* BaCaO2 [Pnma]: ML-r²SCAN shifted to the HSE06 gap predicted onset above band gap 0.40 eV
* NaLaBr4 [P2/c, No. 13]: ML-r²SCAN+rVV10 shifted to the HSE06 gap predicted onset above band gap 0.13 eV
* H33C23SeN3O10 [P-1, No. 2]: ML-r²SCAN+rVV10 shifted to the HSE06 gap predicted onset above band gap 0.06 eV
* In2Sc4O9 [Pm, No. 6]: ML-r²SCAN shifted to the HSE06 gap predicted onset above band gap 0.25 eV
* Sr3CdH8C4O20 [P21/c, No. 14]: ML-r²SCAN+rVV10 shifted to the HSE06 gap predicted onset above band gap 0.73 eV
* CrTiSbO6 [C2/c, No. 15]: ML-r²SCAN+U shifted to the HSE06 gap predicted onset above band gap 0.19 eV
* vanadyl arsenate [Cc, No. 9]: ML-r²SCAN shifted to the HSE06 gap predicted onset above band gap 0.14 eV
* CdYNbO4 [I4mm, No. 107]: ML-r²SCAN+U shifted to the HSE06 gap predicted onset above band gap 0.61 eV